Predictions of a model fitted to DFT for known or invented materials (not simulated directly)

At the ML-r2SCAN+rVV10 with HSE06 band edges level, the MgV2O6(001) (C2/m)/MoO3(100) (Pnma) interface shows a conduction offset (film less substrate) of 2.27 eV.

At the ML-r2SCAN+rVV10 with HSE06 band edges level, the KCl(110) (Fm-3m)/Al2O3(0001) (R-3c) interface shows a conduction offset (film less substrate) of -1.70 eV.

At the ML-r2SCAN+rVV10 with HSE06 band edges level, Pnma SrCaSn(001) on I-42d SiO2(101) shows a conduction offset (film less substrate) of -1.49 eV.

According to ML-r2SCAN+rVV10 with HSE06 band edges, the RbO(011) (Immm)/K2PdCl6(110) (Fm-3m) interface has a conduction offset (film less substrate) of 2.49 eV.